Approximate values from a learned model (not first-principles results)

compound; space group; functional; remark; estimated band gap [eV]
AcHf3Ga2N7; I-4; ML-HSE06; -; 3.16
MnCrTh2S6; P21/c; ML-HSE06; -; 1.79
NbI2Cl2; Immm; ML-HSE06; -; 1.87
SrCu2SiSe4; I-42m; ML-HSE06; -; 1.80
Ta10Nb8Ni2Sb2Pt3; Cm; ML-HSE06; -; 0.00
LiReF6; R-3; ML-HSE06; -; 1.77
Sc3Na4InS8; R-3m; ML-HSE06; -; 2.16
AlNbO4; P2/c; ML-HSE06; -; 4.73
Cr2(AsO4)3; R-3c; ML-HSE06; -; 0.05
Na3Al5Si12N22; P31m; ML-HSE06; -; 4.57
Cd8Ga8Ag8Te3Se21; I-42d; ML-HSE06 with spin-orbit coupling; -; 1.12
Be2PdS4; Imma; ML-HSE06; -; 0.39
RbCaNpBr6; P-42m; ML-HSE06; -; 3.90
Ba2CaF6; Immm; ML-HSE06; -; 8.75
AuGaSe2; I-42m; ML-HSE06; -; 2.10
Co2Er2Se5; Ima2; ML-HSE06; 4f levels left out; 1.35
Ba2O(SO4); P1; ML-HSE06; -; 4.13
LuHfAs7O19; P1; ML-HSE06; -; 5.21
GaB4Mg4; P21/c; ML-HSE06; -; 0.00
CsHgAsSe3; Cmc21; ML-HSEsol; -; 1.96
ZrSc2Si3O11; P-4m2; ML-DD-r2SCANH with spin-orbit coupling; -; 7.60
Ti2Cu4Ag2GeS9; Cmm2; ML-DD-r2SCANH with spin-orbit coupling; -; 2.22
Ca3NiO4; C2/m; ML-HSE06; -; 4.65
LiSrPdF6; Pmn21; ML-HSE06; -; 2.87